Q: What does ML-r2SCAN+rVV10 give for single-layer MoS2 in contact with Ni(110)?
A: The unrelaxed W_sep is 1.74 J/m2.